Estimated by a model fitted to DFT

Task: estimate the estimated r²SCAN+rVV10 result for Ir(001)/Sc-terminated ScB2(0001) (remark: this method has passed no lab check, and failed one on pairs that react).
Answer: work of separation 5.99 J/m²

Task: estimate the estimated r²SCAN+rVV10 result for Pmmn RuB2(001) on Cmc21 Mg2PN3(100) (remark: this method failed a lab check: work of separation).
Answer: work of separation 1.77 J/m²